formula	symmetry	theory	Im ε_inter at ħω = 2 eV
In3Ni2Ru	P4/mmm	ML-r²SCAN	13.3
Zr4C3Sb	P63/mmc	ML-r²SCAN	14.6
Fe2Co2RhPtAl2	P-4m2	ML-r²SCAN	24.8
La2C	P-31m	ML-r²SCAN	13.9
Ti15Ga15Ni6Os2W4	P2	ML-r²SCAN	26.1
Y5Mg2Sc5Al4Pd2	Cmmm	ML-r²SCAN	17.2
Hf4BO2	Cmcm	ML-r²SCAN	17.2
Rh6Ga5Al	Immm	ML-r²SCAN	13.7
Ba2YCr3Te8	P4/mmm	ML-r2SCAN+U	6.65
La4NiMg12	Im-3m	ML-r²SCAN	16.3
Au4ZnAl2	Pbam	ML-r²SCAN	20.1
Hf4AlSiRu2	P-6m2	ML-r²SCAN	20.8
LaV3Co2IrRh2W3	P4/mmm	ML-r²SCAN	32.2
Sr2Ir4GaSi3	P4mm	ML-r²SCAN	14.9
Ba2V8P6N	Cm	ML-r²SCAN	16.4
Mg4BeDy5	P4/mmm	ML-r²SCAN	18.7